Machine-learning estimates, not calculations

Calculations on Zr5Al3C (0001) [P63/mcm] grown on Th2N2Te (101) [I4/mmm] with ML-predicted r²SCAN+rVV10 (remark: this method failed a lab check: work of separation) yield a work of interfacial separation of 1.88 J m-2.

With ML-predicted r²SCAN+rVV10, we obtain for TiAlN2 (001) [P4/mmm] [rock salt (100)] grown on MgGeP2 (101) [I-42d] (remark: this method failed a lab check: work of separation) a work of interfacial separation of 1.36 J m-2.

Calculations on SrWO4 (001) [I41/a] grown on Cs2ZrCl6 (100) [Fm-3m] with ML-predicted r²SCAN+rVV10 yield a work of interfacial separation of 0.24 J m-2.

With ML-predicted r²SCAN+rVV10, we obtain for Ca2ZnN2 (001) [I4/mmm] grown on InP (100) [F-43m] a work of interfacial separation of 1.16 J m-2.

Calculations on Y5Ge3 (0001) [P63/mcm] grown on CaMg2Sb2 (0001) [P-3m1] with ML-predicted r²SCAN+rVV10 (remark: this method failed a lab check: work of separation) yield a work of interfacial separation of 2.03 J m-2.

With ML-predicted r²SCAN+rVV10, we obtain for Pt3Ge (112) [I4/mcm] grown on HfMo2 (110) [Fd-3m] a work of interfacial separation of 5.76 J m-2.

Calculations on Sr2Ta2O7 (010) [Cmcm] grown on AgLaOS (001) [P4/nmm] with ML-predicted r²SCAN+rVV10 yield a work of interfacial separation of 0.8 J m-2.

Calculations on Cmcm YGe(001) on Pm-3m BaSnO3(110) with ML-predicted r²SCAN+rVV10 (remark: this method failed a lab check: work of separation) yield a work of interfacial separation of 2.13 J m-2.

Calculations on PtSi (011) [Pnma] grown on CuGaSe2 (103) [I-42d] with ML-predicted r²SCAN+rVV10 (remark: this method failed a lab check: work of separation) yield a work of interfacial separation of 1.31 J m-2.

With ML-predicted r²SCAN+rVV10, we obtain for InTe (100) [Fm-3m] grown on GaAs (110) [F-43m] (remark: this method failed a lab check: work of separation) a work of interfacial separation of 0.45 J m-2.

With ML-predicted r²SCAN+rVV10, we obtain for Bi2Ru2O7 (110) [Fd-3m] grown on CoGa (110) [Pm-3m] a work of interfacial separation of 1.96 J m-2.

With ML-predicted r²SCAN+rVV10, we obtain for PrMg (100) [Pm-3m] grown on Co2AlSi2 (01-11) [P-3m1] a work of interfacial separation of 2.86 J m-2.